Machine-learning estimates, not calculations

[ML-estimated r2SCAN+rVV10] ZrH2(101) [I4/mmm]/IrO2(101) [P42/mnm] interface: work of separation = 4.19 J/m²
[ML-estimated r2SCAN+rVV10] Pnma IrGe(001) on P63/mmc Ho(10-11): work of separation = 3.82 J/m²
[ML-estimated r2SCAN+rVV10] Fm-3m Ca(111) on P63/mmc C(0001): work of separation = 0.9 J/m²
[ML-estimated r2SCAN+rVV10] BaI2(101) [Pnma]/SrMg2As2(10-11) [P-3m1] interface: work of separation = 0.37 J/m²
[ML-estimated r2SCAN+rVV10] Ti5Se4(110) [I4/m]/Re(10-10) [P63/mmc] interface: work of separation = 2.22 J/m²
[ML-estimated r2SCAN+rVV10] BaNbO3(110) [Pm-3m]/WSi2(001) [I4/mmm] interface: work of separation = 1.77 J/m²
[ML-estimated r2SCAN+rVV10] AuSn(0001) [P63/mmc]/Ag2SO4(001) [Fddd] interface (remark: this method failed a lab check: work of separation): work of separation = 0.87 J/m²
[ML-estimated r2SCAN+rVV10] VB(111) [Cmcm]/Nb2C(100) [Pnma] interface: work of separation = 3.8 J/m²
[ML-estimated r2SCAN+rVV10] YVO4(100) [I41/amd]/KBr(110) [Fm-3m] interface: work of separation = 0.68 J/m²
[ML-estimated r2SCAN+rVV10] Pnma Ca3SiO(100) on P42/m PdS(110): work of separation = 2.31 J/m²
[ML-estimated r2SCAN+rVV10] Ru(0001) on ZrN(110) (rock salt structure) (remark: this method has passed no lab check, and failed one on pairs that react): work of separation = 3.89 J/m²
[ML-estimated r2SCAN+rVV10] Zn(0001)/Ti2N(110) (anti-rutile structure) stack (remark: this method has passed no lab check, and failed one on pairs that react): work of separation = 2.77 J/m²